Estimates from a network trained on simulations for possibly hypothetical materials (not calculations):

triclinic Na4CdSeS2 (1-10) (#2) by ML-r²SCAN -> ionisation energy 4.32 eV
hexagonal Ba3(BO3)As (#194), beryllium at the boron position by ML-HSE06 (remark: further charges may be stable) -> (0/-) level relative to the valence band maximum 0.02 eV
monoclinic YGaCo2AgO9 (#9) by ML-r²SCAN+U -> effective mass of electrons 6.9 mₑ
monoclinic Sr3W2O9 (#15), hydrogen in an interstitial position by ML-HSE06 (remark: further charges may be stable) -> (0/-) level relative to the valence band maximum 4.14 eV